Estimates for ideal, clean interfaces

When GaO2H(100) (Pnma) covered by ZrCoBi(110) (F-43m) is calculated with ML-predicted r2SCAN+rVV10, the ideal work of separation is 0.7 J m⁻².

We ran ML-predicted r2SCAN+rVV10 on Si(110) (Fd-3m) covered by ZrCoBi(110) (F-43m) and found that its ideal work of separation is 2.4 J m⁻².

When Ba3Nb2O8(01-12) (R-3m) covered by Ba3As2O8(01-12) (R-3m) is calculated with ML-predicted r2SCAN+rVV10, the ideal work of separation is 1.76 J m⁻².

When K2SnCl6(111) (Fm-3m) covered by Ga(111) (Cmce) is calculated with ML-predicted r2SCAN+rVV10 (remark: this method failed a lab check: work of separation), the ideal work of separation is 0.45 J m⁻².

We ran ML-predicted r2SCAN+rVV10 on Os(0001) on Y2Si2O7(110) (thortveitite structure) (remark: this method failed a lab check: a work of adhesion's change between two substrates) and found that its ideal work of separation is 1.05 J m⁻².

When I4/mmm MoSi2(001) on I-42d AgGaS2(103) is calculated with ML-predicted r2SCAN+rVV10 (remark: this method failed a lab check: work of separation), the ideal work of separation is 1.54 J m⁻².

When CuInO2(11-20) (R-3m) covered by KN3(112) (I4/mcm) is calculated with ML-predicted r2SCAN+rVV10, the ideal work of separation is 0.7 J m⁻².

When InSe(0001) (P-6m2) covered by Nb3Ge(111) (Pm-3n) is calculated with ML-predicted r2SCAN+rVV10 (remark: this method failed a lab check: work of separation), the ideal work of separation is 2.01 J m⁻².

When NaScO2(0001) (R-3m) covered by Nb5B6(010) (Cmmm) is calculated with ML-predicted r2SCAN+rVV10 (remark: this method failed a lab check: work of separation), the ideal work of separation is 0.48 J m⁻².

We ran ML-predicted r2SCAN+rVV10 on CoSi2(111) (Fm-3m) covered by FeRh(110) (Pm-3m) and found that its ideal work of separation is 3.64 J m⁻².

When Cu3NbSe4(100) (P-43m) covered by MgS(100) (Fm-3m) is calculated with ML-predicted r2SCAN+rVV10, the ideal work of separation is 0.55 J m⁻².

We ran ML-predicted r2SCAN+rVV10 on Ir(001) on S-ended Ti2SC(0001) (211 MAX structure) (remark: this method has passed no lab check, and failed one on pairs that react) and found that its ideal work of separation is 2.7 J m⁻².

When Fd-3m TiW(100) [bcc (100)] on F-43m AlSb(110) is calculated with ML-predicted r2SCAN+rVV10 (remark: this method failed a lab check: work of separation), the ideal work of separation is 2.72 J m⁻².

We ran ML-predicted r2SCAN+rVV10 on TaN(10-10) (P-6m2) covered by Nb2B3(111) (Cmcm) and found that its ideal work of separation is 2.12 J m⁻².

We ran ML-predicted r2SCAN+rVV10 on BN(0001) (P63/mmc) covered by Er(0001) (P63/mmc) (remark: this method failed a lab check: work of separation) and found that its ideal work of separation is 0.74 J m⁻².

We ran ML-predicted r2SCAN+rVV10 on NaHoS2(10-14) (R-3m) covered by Ir(110) (Fm-3m) (remark: this method failed a lab check: work of separation) and found that its ideal work of separation is 2.12 J m⁻².